Estimates, from a fitted model

Columns: ML-estimated band gap [eV]; ML-estimated microhardness [GPa]; ML-estimated volume per atom [Å³]; ML-estimated shear modulus [gigapascals]
SiO1.54Se0.46 5.49, 7.5, 17.20, 25
AgPS3Zn 2.65, 2.69, 20.2, 20
In0.8Lu1.2S3 2.36, 3.47, 23.6, 26
Ge0.9SeSn0.1 (Pnma) 1.09, 1.28, 23.7, 18
trigonal GeMoO6Sr (P312) 3.16, 5.5, 13.28, 47
Na2S3Se 2.29, 1.02, 23.8, 10
Si0.5Ga0.5 0.79, 5.5, 19.12, 47
tetragonal AlCu2GaS4 (I-4) 2.92, 4.37, 18.59, 37